Predictions of a model fitted to DFT for known or invented materials.

CaF8Na2Pa [I-4m2], Pa-on-Ca antisite defect (Pa_Ca), Δμ at the growth limit of lowest defect ΔHf
functional: ML-r2SCAN with HSE06 band edges
remark: further charges may be stable
midgap formation energy: 0.82 eV

Ga2MgSe4 [P-3m1]
functional: an ML model of an optimally tuned hybrid with spin-orbit coupling
estimated electronic band gap: 1.76 eV

Fm-3m LaBi(100)/C2/m BiS2(10-1) interface
functional: ML-r2SCAN+rVV10 with HSE06 band edges
remark: this method failed a lab check
n-SBH: 0.29 eV

junction between PbZrO3 and Ba0.5Sr0.5ZrO3, strained to BaSnO3 (001)
functional: an ML model of a dielectric-dependent hybrid+SOC
remark: this method failed a lab check
valence-band edge of PbZrO3 above that of Ba0.5Sr0.5ZrO3: 1.18 eV

FrFeGeO4 [Pmmn]
functional: ML-DFT-HSE06
estimated electronic band gap: 4.38 eV

junction between PbHf0.75Sn0.25O3 and CaZr0.5Sn0.5O3, strained to LaIn0.25Y0.75O3 (001)
functional: an ML model of a dielectric-dependent hybrid+SOC
remark: this method failed a lab check
conduction-band edge of CaZr0.5Sn0.5O3 above that of PbHf0.75Sn0.25O3: 1.66 eV

Ia-3 La2O3(110)/I4/mmm Li2CN2(100)
functional: ML-r2SCAN+rVV10 with HSE06 band edges
valence-band edge of La2O3 above that of Li2CN2: -0.66 eV

CuMnPt6 [P4/mmm], (100) surface plane
functional: ML-DFT-r2SCAN
DFT-r2SCAN adsorption energy of atomic oxygen: 0.70 eV

amorphous gallium-sulfur (19 at.% Ga and 81 at.% S)
functional: ML-r2SCAN+D3
remark: a learned potential made the glass
ΔEf: -0.20 eV per atom

SbSiV6 [Pm-3]
functional: ML-r2SCAN, from the Fermi surface
⟨ħω_p⟩: 3.01 eV

AlPt2Y [P6_3/mmc]
functional: ML-DFT-r2SCAN
estimated electronic band gap: 0.00 eV

Ge3LaZr [I4mm]
functional: ML-DFT-r2SCAN
electrical resistivity at 300 K: 34.0 μΩ cm